The (112) surface of Ir2Pd3Rh3 (Pmmm) was studied in ML-r²SCAN, where its surface energy σ equals 2.0 J/m^2.